Predictions of a model fitted to DFT for real and hypothetical materials

ML-r2SCAN+rVV10 run on glassy TeO2–SiO2–TiO2 (72 mol% TeO2, 16 mol% SiO2, 12 mol% TiO2) (remark: a learned potential made the glass) finished: modulus of elasticity in tension = 51 GPa
an ML model of a dielectric-dependent hybrid+SOC run on β-AlGaO3/β-Al0.75Ga1.25O3 on β-Sc2O3(010) (remark: this method failed a lab check) finished: Ev(first layer) - Ev(second layer) = 0.0 eV
ML-r2SCAN+rVV10 run on glassy (Bi2O3)0.681(ZnO)0.319 (remark: a learned potential made the glass) finished: mass density (ρ) = 8.0 g/cc
ML-r²SCAN run on Rh4NiSn2 (P4/mmm) finished: plasma frequency ωp = 3.1 eV
ML-RPBE run on lithium zinc iron sulfide LiZn2FeS4 (No. 26), (110)-oriented surface finished: ΔE_N (RPBE) = 2.2 eV
ML-r²SCAN run on Sc-Bi compound Sc5Bi2 (No. 62) finished: modulus of rigidity (G) = 34 GPa
ML-r²SCAN run on Ti-Cu-Sn compound Ti2CuSn (No. 123) finished: formation energy per atom = -0.2 eV atom⁻¹
ML-r2SCAN+rVV10 run on glassy Hf0.71Si0.29O1.53N0.31 (remark: a learned potential made the glass) finished: mass density (ρ) = 7.7 g/cc
an ML model of the study of adsorption in HSE06+D4 (starting from r2SCAN's structures) run on Cr3(SO4)4·14H2O (P-1), (100) surface finished: energy of adsorption of hydrogen from D4-corrected HSE06 = 0.0 eV
ML-r²SCAN run on Sc-Li-W compound ScLi2W2 (No. 166) finished: resistivity ρ at 300 K = 33 micro-ohm cm
ML-r2SCAN+rVV10 run on film of ε-GaSe(0001) on cubic Li2S(111) (remark: this method failed a lab check) finished: work of separation = 0.3 J/m²
ML-DD-RSH-CAM with spin-orbit coupling run on bismuth hafnium sulfide Bi2HfS5 (No. 63) finished: predicted band gap Eg = 1.5 eV
ML-r2SCAN+U run on SrV4O10 (Cm) finished: predicted band gap Eg = 0.5 eV
ML-HSE06+SOC run on BiSbO3 (No. 44) finished: conduction-band effective mass = 0.6 m0
ML-r2SCAN+rVV10 with HSE06 band edges run on tetragonal Ga2AsP(100) [zincblende (110)] contacted by bcc Nb(111), lattice match 2 (remark: this method failed a lab check) finished: electron barrier height = 1.0 eV
ML-r2SCAN with HSE06 band edges run on strontium thioaluminate (No. 173), Mg on the Al site (Mg_Al) (remark: further charges may be stable) finished: charge-state transition level (0/-) referenced to the VBM = 1.0 eV